- Y3Zn4Sn2 in C2/m, Sn and Y on each other's sites, charge: 0: ML-DFT (r2SCAN) close anti-site pair energy 3.2 eV
- Ag2CdSiS4 in Pmn21, Ag and Cd on each other's sites, charge: 0: ML-DFT (r2SCAN) close anti-site pair energy 0.2 eV
- Mn2GaSi in P21, Ga and Si on each other's sites, charge: 0: ML-DFT (r2SCAN) close anti-site pair energy 0.0 eV
- Zn2Sc2O5 in Ima2, No. 46, interchange of one Sc atom and one Zn atom, charge: 0: ML-DFT (r2SCAN) close anti-site pair energy 0.1 eV
- SnY2Te4 in R-3m, No. 166, interchange of one Y atom and one Sn atom, charge: 0: ML-r2SCAN+rVV10 close anti-site pair energy 0.0 eV
- MnAs2B4 in Fd-3m, No. 227, interchange of one Mn atom and one As atom, charge: 0: ML-r2SCAN+U close anti-site pair energy 2.8 eV
- Li3U3Mn2Tl3S11 in P-1, No. 2, interchange of one Tl atom and one U atom, charge: 0: ML-DFT (r2SCAN) close anti-site pair energy 1.6 eV
- NaTaS5 in P2_1/c, No. 14, interchange of one S atom and one Ta atom, charge: 0: ML-DFT (r2SCAN) close anti-site pair energy 3.1 eV
- CaCdSi2P4 in I-4, Cd and Ca on each other's sites, charge: 0: ML-DFT (r2SCAN) close anti-site pair energy 0.4 eV
- Mn3As6P2Rh4N in Pmc2_1, No. 26, interchange of one Rh atom and one As atom, charge: 0: ML-DFT (r2SCAN) close anti-site pair energy 2.4 eV
- CeSn7O16 in P-3m1, No. 164, interchange of one Ce atom and one Sn atom, charge: 0: ML-DFT (r2SCAN) close anti-site pair energy 1.0 eV
- Np21MnFeS38 in Pnma, No. 62, interchange of one S atom and one Np atom, charge: 0: ML-r2SCAN+rVV10 close anti-site pair energy 5.0 eV